These calculated values have been blurred a little, so none is exact

Within approximate HSE06, Ge migration by the interstitial mechanism in C [Fd-3m] (diamond-cubic, charge 0, unpaired electrons: 2) (remark: If the spin changes on the way, to 0 unpaired electrons, the barrier in r2SCAN could be as low as 7.22 eV, or lower if opposite spins part; If the spin changes on the way, to 0 unpaired electrons, the barrier in HSE06 could be as low as 7.20 eV, or lower if opposite spins part) is found to have a migration barrier (in all three dimensions) of 8.07 eV.

Within approximate r2SCAN, C substituting O and migrating via a O vacancy, q = -2 in GeO2 (α-quartz) is found to have a rate-limiting migration barrier (along [0 0 1]) of 2.47 eV.

Within approximate r2SCAN, migration of interstitial F in Si [Fd-3m] (diamond-cubic, charge +1) (remark: At the lowest form or the saddle a carrier is only weakly bound, and spreads over much of the supercell) is found to have a migration barrier (in all three dimensions) of 1.74 eV.

Substitutional B on the C sublattice diffusing with a C vacancy with charge +1 in 3C-SiC was studied in approximate r2SCAN, where its rate-limiting migration barrier (in all three dimensions) equals 5.77 eV.